{"formula": "amorphous Ge₀.₅Te₀.₃₁Se₀.₁₁Si₀.₀₈", "xc": "an ML model of a learned potential", "ρ [g/cc]": 4.88}
{"formula": "amorphous Se₀.₆₂Si₀.₁₅As₀.₁₂Ge₀.₁₁", "xc": "an ML model of a learned potential", "ρ [g/cc]": 3.61}
{"formula": "amorphous silicon yttrium oxynitride (Si₀.₉₇Y₀.₀₃O₁.₀₉₈N₀.₅₉₁)", "xc": "an ML model of a learned potential", "ρ [g/cc]": 2.66}
{"formula": "amorphous Si₀.₈₇Mg₀.₁₃Ox", "xc": "an ML model of a learned potential", "ρ [g/cc]": 2.25}
{"formula": "amorphous Al₀.₆₆Y₀.₂₅Si₀.₀₉O₁.₅₅", "xc": "an ML model of a learned potential", "ρ [g/cc]": 3.52}
{"formula": "amorphous Sb12Se88", "xc": "an ML model of a learned potential", "ρ [g/cc]": 4.46}
{"formula": "amorphous silicon aluminum tantalum oxynitride (Si₀.₆₇Al₀.₂₆Ta₀.₀₇O₁.₂₀₃N₀.₄₆₈)", "xc": "an ML model of a learned potential", "ρ [g/cc]": 3.08}
{"formula": "amorphous silicon lanthanum magnesium oxynitride (Si₀.₅₁La₀.₄Mg₀.₀₉O₀.₉₆₅N₀.₄₉₇)", "xc": "an ML model of a learned potential", "ρ [g/cc]": 4.55}
{"formula": "amorphous Si₀.₈₉Al₀.₀₈Ti₀.₀₃Ox", "xc": "an ML model of a learned potential", "ρ [g/cc]": 2.18}
{"formula": "amorphous As10Ge6Se84", "xc": "an ML model of a learned potential", "ρ [g/cc]": 4.09}
{"formula": "amorphous silicon strontium aluminum titanium oxynitride (Si₀.₃₉Sr₀.₃₄Al₀.₁₆Ti₀.₁₁O₁.₂₂₉N₀.₂₃₄)", "xc": "an ML model of a learned potential", "ρ [g/cc]": 3.43}
{"formula": "amorphous Si50Ta26Al17Y7 oxynitride with 17% N", "xc": "an ML model of a learned potential", "ρ [g/cc]": 4.17}
{"formula": "amorphous yttrium silicon oxynitride (Y₀.₇₉Si₀.₂₁O₁.₃₃₂N₀.₁₈₂)", "xc": "an ML model of a learned potential", "ρ [g/cc]": 4.69}
{"formula": "amorphous Mg₀.₄Si₀.₃₃Al₀.₂₂Sr₀.₀₅O₁.₄₄", "xc": "an ML model of a learned potential", "ρ [g/cc]": 2.82}
{"formula": "amorphous Sb43As14Se43", "xc": "an ML model of a learned potential", "ρ [g/cc]": 5.32}
{"formula": "amorphous La64As24Al12 oxynitride with 22% N", "xc": "an ML model of a learned potential", "ρ [g/cc]": 5.50}
{"formula": "amorphous Si68Ta19La13 oxide", "xc": "an ML model of a learned potential", "ρ [g/cc]": 3.69}
{"formula": "amorphous Ti63Sc24Si13 oxide", "xc": "an ML model of a learned potential", "ρ [g/cc]": 3.95}
{"formula": "amorphous Te₀.₇₃As₀.₁₅Si₀.₁₂", "xc": "an ML model of a learned potential", "ρ [g/cc]": 5.14}
{"formula": "amorphous Se₀.₄₂Ge₀.₂₉S₀.₁₉Ga₀.₁", "xc": "an ML model of a learned potential", "ρ [g/cc]": 4.09}
{"formula": "amorphous Ge37As31S32", "xc": "an ML model of a learned potential", "ρ [g/cc]": 4.00}
{"formula": "amorphous Se₀.₃₂S₀.₂₇Sb₀.₂₆Ga₀.₁₅", "xc": "an ML model of a learned potential", "ρ [g/cc]": 4.64}
{"formula": "amorphous Ge14As21Te65", "xc": "an ML model of a learned potential", "ρ [g/cc]": 5.30}
{"formula": "amorphous Sb43S51Se6", "xc": "an ML model of a learned potential", "ρ [g/cc]": 4.28}